Calculated results with some random noise added

[approximate HSE06] zinc-blende GaP [F-43m], O_P-O_P pair: binding energy (positive if they attract) (O_P(+1) + O_P(+1) → O_P–O_P(+2)) = -0.15 eV
[approximate r2SCAN] SnO2 [P42/mnm], mobile interstitial Ag, q = +1, rutile: long-range migration barrier (along [0 0 1]) = 0.14 eV
[approximate r2SCAN] ZnS [F-43m], vacancy-mediated Sn_Zn (V_Zn partner) [0], zinc-blende: migration enthalpy (in all three dimensions) = 1.41 eV
[approximate HSE06] zinc-blende GaAs, Be substituting for Ga next to the Ga monovacancy (remark: Be_Ga–v_Ga can rearrange into a lower defect): transition level above valence band (-2/-3) = 0.53 eV